Fe3LaO6 (space group P-1), interstitial Fe by ML-DFT-HSE06 (remark: further charges may be stable) -> (1+/0) defect level above the top of the valence band 2.92 eV
tetragonal CdMgP₄Si₂ (space group I4̄, no. 82), substitutional Li impurity at the Cd site by ML-r2SCAN with HSE06 band edges (remark: further charges may be stable) -> (1+/0) defect level above the top of the valence band 0.14 eV
PrZn3P3 (space group P63/mmc), Zn on Pr's site by ML-DD-RSH-CAM (remark: further charges may be stable; 4f levels left out) -> (1+/0) defect level above the top of the valence band 0.08 eV
monoclinic Ga₂S₂Te (space group Cc, no. 9), Te-on-Ga antisite defect by ML-DD-RSH-CAM (remark: further charges may be stable) -> (1+/0) defect level above the top of the valence band 1.24 eV
rhombohedral Cd₄S₃Se (space group R3m, no. 160), H interstitial defect by ML-DD-RSH-CAM (remark: further charges may be stable) -> (1+/0) defect level above the top of the valence band 2.21 eV
rhombohedral As₄HgIn₄Se (space group R3m, no. 160), substitutional La impurity at the Hg site by ML-r2SCAN+rVV10 with HSE06 band edges (remark: further charges may be stable) -> (1+/0) defect level above the top of the valence band 0.28 eV
hexagonal OSeW (space group P6̄m2, no. 187), O-on-W antisite defect by ML-DFT-HSE06 (remark: further charges may be stable) -> (1+/0) defect level above the top of the valence band 0.38 eV
orthorhombic O₄PtTi (space group Pnma, no. 62), O vacancy by ML-DD-RSH-CAM (remark: further charges may be stable) -> (1+/0) defect level above the top of the valence band 1.61 eV
orthorhombic AgAlSeTe (space group I2₁2₁2₁, no. 24), substitutional Br impurity at the Se site by ML-r2SCAN with HSE06 band edges (remark: further charges may be stable) -> (1+/0) defect level above the top of the valence band 1.96 eV
monoclinic C₅H₈AgBrN₂ (space group C2/c, no. 15), substitutional O impurity at the Br site by ML-DFT-HSE06 (remark: further charges may be stable) -> (1+/0) defect level above the top of the valence band 0.33 eV
triclinic Ca₂MgMo₄O₁₅Re₂ (space group P1, no. 1), native O interstitial by ML-r2SCAN with HSE06 band edges (remark: further charges may be stable) -> (1+/0) defect level above the top of the valence band 0.51 eV
Mg4Nb2O9 (space group P-3c1), W on Nb's site by ML-DFT-HSE06 (remark: further charges may be stable) -> (1+/0) defect level above the top of the valence band 4.11 eV